Estimates, from a fitted model

For each compound: ML-estimated bandgap [electron volts]; ML-estimated Debye temperature θ_D [kelvin]; ML-estimated highest optical mode frequency [cm⁻¹]; ML-estimated Young's modulus [GPa]; ML-estimated bulk modulus [gigapascals]
Mg0.3Hg3Cd0.7Te4, 0.26, 139, 221, 36.3, 41.2
Cs3GaGe2O7, 4.82, 250, 860, 54, 44.5
Ge0.3Mo0.7S2, 1.58, 302, 476, 79, 47.0
AgBaLaSSe2, 2.31, 223, 234, 68, 48.8
K2ZrCuSe4, 1.55, 191, 268, 34.7, 26.7
hexagonal Ge0.98Si0.02O2 [P6322], 5.08, 390, 970, 79, 53
In0.69Te2CuGa0.31, 1.08, 204, 199, 55, 45.0
RbAgHfS3, 1.99, 205, 329, 55, 39.3
CuInS0.61Se1.39, 1.10, 234, 299, 62, 60
Sr1.4496Nd0.3624H2.618Cl [P-3m1], 2.29, 326, 1194, 68, 39.7
RbGeSb, 0.66, 192, 213, 35.7, 27.5
AlAs2LiRb2, 1.58, 233, 430, 41.3, 26.8
EuKO2, 3.50, 337, 450, 106, 81
Cu3NaS5Tm2, 2.24, 289, 338, 85, 70
Ga3LaSe6, 2.21, 228, 285, 60, 46.1
MgSi0.04Ge0.96P2, 2.08, 399, 428, 87, 72
K0.3Cs2.7Bi, 0.51, 104, 112, 14.5, 12.4
Rb2.4K0.6ErV2S8, 1.70, 198, 512, 27.4, 21.3
Ni3P2S8, 1.72, 256, 638, 51, 28.0
GeTa2Te6, 0.22, 165, 222, 51, 36.9
OSe, 3.07, 189, 676, 27.5, 18.6
NP, 2.74, 528, 961, 138, 59
Ba6Ca3I6O12Te2, 3.60, 204, 694, 48.3, 37.2
Pr0.2Tb0.8AgSe2, 1.61, 208, 202, 63, 58